Output of a DFT surrogate for known or invented materials (not calculations)

Calculations on amorphous lanthanum niobium hafnium oxide (Nb/(La+Nb+Hf) = 0.38, Hf/(La+Nb+Hf) = 0.07) with ML-r2SCAN with HSE06's shift (remark: a learned potential made the glass; this method failed a lab check) yield a predicted E$_{Tauc}$ of 4.69 eV. Calculations on InHfRuO6 in P42nm with ML-r2SCAN+U yield a predicted electronic band gap of 1.04 eV.